70.4SiO$_{2}$-23.5La$_{2}$O$_{3}$-6.2MgO glass (mol%)
functional: ML-r²SCAN
remark: a learned potential made the glass
per-atom formation energy: -3.26 eV/atom

NdRhSe$_{3}$ in Cmcm
functional: ML-r²SCAN
shear modulus of elasticity: 45.4 GPa

La$_{2}$SiBSe in P$\bar{6}$m2
functional: ML-GGA-PBEsol
electron-phonon resistivity at 300 K: 47 uOhm cm

MgTiO3 in C2/c
functional: ML-r2SCAN+rVV10, without spin-orbit coupling, over all directions
electron effective mass m*: 4.7 m_0

barium diselenide (BaSe$_{2}$) in C2/c, $\mathrm{F_{Se}}$, in the growth that favours it most
functional: ML-r2SCAN+rVV10 with HSE06 band edges
remark: further charges may be stable
E$_{form}$ (E$_{F}$ at midgap): 1.13 eV

Y$_{6}$ZnSn$_{2}$ in P$\bar{6}$2m
functional: ML-HSE
predicted band gap: 0.00 eV

Ru$_{2}$Sb$_{3}$ in Pbcn, Sb/Ru site exchange, charge: 0
functional: ML-r²SCAN
formation energy of a close antisite pair: 4.39 eV

C$_{22}$H$_{26}$N$_{4}$O$_{2}$S$_{2}$ in P$\bar{1}$
functional: ML-r2SCAN+rVV10
valence-band hole effective mass: 8.2 m_0

IrRh2Ge2 in I4/mmm
functional: ML-r²SCAN
electron-phonon resistivity at 300 K: 9.9 uOhm cm

F-43m TiPtGe(100) on I-42d CuAlTe2(001)
functional: ML-r2SCAN+rVV10
remark: this method failed a lab check
interface separation energy: 1.98 J/m²

C$_{13}$H$_{18}$N$_{6}$O in P$\bar{1}$
functional: ML-r2SCAN+rVV10
electron effective mass m*: 6.7 m_0

C$_{14}$H$_{10}$Na$_{2}$Co$_{6}$ in P2$_{1}$/c, (10$\bar{2}$) facet, from the bulk band edges
functional: ML-HSE
valence band maximum below the vacuum level: 4.61 eV